Predictions of a model fitted to DFT for real and hypothetical materials:

We ran ML-r2SCAN+rVV10 on monoclinic BaAgAuGeSe4 in C2 (remark: without LO-TO splitting) and found that its top zone-centre optical mode is 285 cm-1.

We ran ML-DFT-r2SCAN on Ra2CaSn3O6 in P31m (remark: without LO-TO splitting) and found that its top zone-centre optical mode is 633 cm-1.

We ran ML-r2SCANh on orthorhombic C10H22O2 in C222 (remark: without LO-TO splitting) and found that its top zone-centre optical mode is 3169 cm-1.

We ran ML-DFT-r2SCAN on NiFeCrSnO6 in R3 (remark: without LO-TO splitting) and found that its top zone-centre optical mode is 675 cm-1.

When BeAlVSiO6 in Pna21 is calculated with ML-r2SCAN+U (remark: without LO-TO splitting), the top zone-centre optical mode is 1070 cm-1.

We ran ML-r2SCAN+U on Pb3Fe2Zr2GeO12 in I41/acd (remark: without LO-TO splitting) and found that its top zone-centre optical mode is 808 cm-1.

We ran ML-DFT-r2SCAN on triclinic FePO3S in P1 (remark: without LO-TO splitting) and found that its top zone-centre optical mode is 1122 cm-1.

We ran ML-DFT-r2SCAN on monoclinic Ba3MoO6 in P21/c (remark: without LO-TO splitting) and found that its top zone-centre optical mode is 743 cm-1.

When monoclinic Nb2CuGe2O11 in P21 is calculated with ML-DFT-r2SCAN (remark: without LO-TO splitting), the top zone-centre optical mode is 922 cm-1.

When cubic Th6NbNi6Bi7 in I-43d is calculated with ML-DFT-r2SCAN (remark: without LO-TO splitting), the top zone-centre optical mode is 187 cm-1.

When orthorhombic Sc2Al5Cd3As3Se9 in Amm2 is calculated with ML-r2SCAN+rVV10 (remark: without LO-TO splitting), the top zone-centre optical mode is 429 cm-1.

When MnTm2ZrS6 in R3 is calculated with ML-DFT-r2SCAN (remark: without LO-TO splitting), the top zone-centre optical mode is 341 cm-1.

We ran ML-r2SCAN+U on monoclinic SrV2MoAu6 in C2 (remark: without LO-TO splitting) and found that its top zone-centre optical mode is 244 cm-1.

We ran ML-DFT-r2SCAN on monoclinic Y(OH)2I in P21/m (remark: without LO-TO splitting) and found that its top zone-centre optical mode is 3606 cm-1.

We ran ML-DFT-r2SCAN on orthorhombic Sr3Ti2O7 in Pnma (remark: without LO-TO splitting) and found that its top zone-centre optical mode is 792 cm-1.

When CsVO2N2H4 in P43212 is calculated with ML-DFT-r2SCAN (remark: without LO-TO splitting), the top zone-centre optical mode is 3510 cm-1.